Q: What does ML-r2SCAN+rVV10 give for glassy Ge$_{60}$S$_{40}$ (remark: a learned potential made the glass)?
A: The gravimetric density is 3.99 g cm⁻³.

Q: What does ML-HSE06 give for hydrogen incorporated on the germanium sublattice (H$_\text{Ge}$) in Ag$_{2}$GeTe$_{3}$ in Cmc2$_{1}$ (remark: further charges may be stable)?
A: The E(+1/0) - E$_{VBM}$ is 0.20 eV.

Q: What does ML-r2SCAN+rVV10 with HSE06 band edges give for hydrogen at an interstitial site (H$_\text{i}$) in BS in R-3m (remark: further charges may be stable)?
A: The E(+1/0) - E$_{VBM}$ is 1.47 eV.

Q: What does ML-r2SCAN give for CoLa on ZrO$_{2}$ (remark: a learned potential made the glass)?
A: The unrelaxed W$_{sep}$ is 3.03 J/m².

Task: estimate the ML-r2SCAN with HSE06 band edges result for YRh$_{5}$ on a Si(100) substrate, with Ga segregation (remark: this method failed a lab check).
Answer: Schottky barrier Φ$_{n}$ 0.58 eV

Task: estimate the ML-r2SCAN result for the (01-12) surface of Na6NiSn2 in R-3m.
Answer: workfunction 2.44 eV

Q: What does ML-r2SCAN give for Sr$_{3}$Ag$_{2}$GeTeS$_{5}$ in I222?
A: The static ε$_{r}$ is 14.7.

Task: estimate the ML-r2SCAN+rVV10 with HSE06 band edges result for SnSe$_{2}$ monolayer in contact with Co(0001) (remark: this method failed a lab check).
Answer: Schottky barrier Φ$_{n}$ 0.12 eV

Q: What does ML-r2SCAN give for the (11-2) surface of InSc3(BO3)4 in P-1 (from the bulk band edges)?
A: The IP is 7.50 eV.

Task: estimate the ML-r2SCAN result for Mg$_{18}$Hg$_{17}$BeS$_{36}$ in C2.
Answer: static ε$_{r}$ 11.1

Q: What does ML-r2SCAN give for Cs$_{3}$LaTa$_{2}$Te$_{8}$ in P2$_{1}$?
A: The electron effective mass is 1.12 m₀.

Task: estimate the ML-HSE06 result for CsLuMnO3 in Cmcm.
Answer: predicted energy band gap 3.06 eV

Q: What does ML-r2SCAN give for Ba$_{3}$LiGeBRu$_{3}$O$_{12}$ in Cc?
A: The high-frequency dielectric constant ε$_{∞}$ (r2SCAN) is 6.52.

Q: What does ML-r2SCAN+rVV10 give for Fm-3m Co2MnGa(110) on Pm-3m NdHg(110) (remark: this method failed a lab check)?
A: The work of separation (WoS) is 2.74 J/m².

Q: What does an ML model of a dielectric-dependent hybrid+SOC give for the LaAl$_{0.75}$Lu$_{0.25}$O$_{3}$/NaTa$_{0.5}$Sb$_{0.5}$O$_{3}$ heterojunction, pseudomorphic on LaAlO$_{3}$(001) (remark: this method failed a lab check)?
A: The conduction band discontinuity ΔE$_{c}$ (positive if higher in the second layer) is -1.05 eV.

Q: What does ML-r2SCAN+rVV10 with HSE06 band edges give for the YTaO$_{4}$(001) (P2/c)/AlAs(100) (F-43m) interface?
A: The valence band discontinuity ΔE$_{v}$ (positive if higher in the film) is -4.00 eV.

Task: estimate the ML-r2SCAN+rVV10 result for bilayer NbNi2Te3 (remark: this method failed a lab check).
Answer: reversible work of separation per unit interface area 0.357 J/m²

Q: What does ML-r2SCAN+rVV10 give for SnS$_{2}$ monolayer in contact with Pd(110)?
A: The unrelaxed work of adhesion is 1.96 J/m².

Task: estimate the ML-r2SCAN+rVV10 result for glassy TeO$_{2}$–SiO$_{2}$ (64 mol% TeO$_{2}$, 36 mol% SiO$_{2}$) (remark: a learned potential made the glass).
Answer: E 50.8 GPa

Q: What does ML-r2SCAN+rVV10 give for GeBi7Se5S3 in Pmn21?
A: The ω$_{p}$ is 3.02 eV.

Q: What does ML-r2SCAN+rVV10 give for ScHfAsP in P6$_{3}$/mmc?
A: The elastic shear modulus is 78 GPa.

Task: estimate the ML-r2SCAN+rVV10 with HSE06 band edges result for P42/nmc Zn3P2(001) on Fd-3m Ge(100), fit 3.
Answer: valence band discontinuity ΔE$_{v}$ (positive if higher in the film) -0.46 eV

Task: estimate the ML-HSE06+D3 result for NaAgAs$_{2}$Se$_{4}$ in Pc.
Answer: static ε$_{r}$ 11.7

Task: estimate the ML-r2SCAN result for an amorphous SiO$_{2}$–HfO$_{2}$ dielectric stack incorporating a layer of Ra–Y–O with cation fractions of 75% Ra and 25% Y (remark: a learned potential made the glass; this method failed a lab check; the HfO2 is largely crystalline).
Answer: Vth change -0.968 V